compound, symmetry, functional, result
Au2Fe6P4Pd12Ti5, No. 11, ML-r2SCAN, sunlight absorbed by an opaque piece 41.0 %
SrV2C2, Fddd, ML-r2SCAN, resistivity times mean free path along best axis 21.5 ×10⁻¹⁶ Ω m²
Ag2BiGeS4, No. 31, ML-r2SCAN+rVV10, cohesive energy 3.40 eV/atom
BaMg3N7P3Th4W, No. 47, ML-r2SCAN, electron density of states mass 1.14 m_e